A fitted model's guesses for possibly hypothetical materials

Calculations on melt-quenched amorphous GaSiSeS (atomic ratio Ga:Si:Se:S = 14:12:67:7) with an ML model of a learned potential yield a density of 3.78 g/cc.
With ML-r²SCAN, we obtain for Sr3Al3Fe2B4PbO19 (No. 155) a shear modulus G of 65 GPa.